Surrogate-model predictions

Ta(110) coating on WSi-terminated W₅Si₃(110) (W5Si3 type) by ML-r2SCAN+rVV10 (remark: this method has passed no lab check, and failed one on pairs that react) → work of separation (WoS) 5.1 J m⁻²